Machine-learning estimates, not calculations

We ran ML-HSE06 on the interstitial Se atom [-2] in ZrO2 [P21/c] (monoclinic) and found that its migration energy is 1.97 eV.
When Ta on the Hf site paired with Ti replacing a Hf atom in polar orthorhombic HfO2 is calculated with ML-predicted HSE06, the binding energy (positive if they attract) (Ta_Hf(-3) + Ti_Hf(-2) → Ta_Hf–Ti_Hf(-5)) is -0.55 eV.
When the Sn_Al-V_O complex in α-Al2O3 is calculated with ML-estimated HSE06 (remark: shallow levels aren't counted), the ε(-2/-3) − E_V is 7.76 eV.
We ran ML-HSE06 on the V_N-O_i complex in beta-Si3N4 [P63/m] (remark: shallow levels aren't counted) and found that its transition level below conduction band (+2/+1) is 5.6 eV.
When Cu on the Zn sublattice adjacent to one As atom in place of a host O atom in wurtzite ZnO [P63mc] is calculated with ML-estimated HSE06 (remark: shallow levels aren't counted), the position of the +4/+3 level above the VBM is 0.02 eV.
When interstitial Fe next to interstitial O in HfZrO4 [Pc] (an ordered alloy) is calculated with ML-predicted HSE06 (remark: shallow levels aren't counted), the E(0/-1) − E_VBM is 3.05 eV.
When the Cl_O-N_i pair in beta-Ga2O3 [C2/m] is calculated with ML-HSE06 (remark: shallow levels aren't counted), the ε(+2/0) referenced to the valence band edge is 1.92 eV.
We ran ML-estimated r2SCAN on the -4 state of Cd(C) diffusing via V(C) in C [Fd-3m] (diamond-cubic) and found that its hopping barrier for long-range diffusion is 8.42 eV.
We ran ML-HSE06 on the Pd_Si-Se_C pair in 3C-SiC and found that its energy lowering upon pairing, Pd_Si(-1) + Se_C(+2) → Pd_Si–Se_C(+1) is 1.55 eV.
When one Li atom in an interstitial position with the C_S substitutional defect as its nearest neighbour in zinc-blende ZnS is calculated with ML-HSE06, the binding energy associated with C_S(0) + Li_i(+1) → C_S–Li_i(+1) is 0.5 eV.
We ran surrogate HSE06 on the Cu_In-V_In complex in bixbyite In2O3 (remark: shallow levels aren't counted) and found that its position of the +2/+1 level above the VBM is 0.32 eV.
We ran estimated HSE06 on C occupying one Mg site and Li at a site normally held by Mg side by side in rock-salt MgO (remark: shallow levels aren't counted) and found that its location of ε(-1/-2) above the valence band edge is 5.92 eV.